Calculated results with some random noise added

At the approximate HSE06 level, a C_O substitution paired with a lanthanum atom occupying a hafnium site in monoclinic HfO2 shows a +2/0 level, VBM-referenced of 3.47 eV.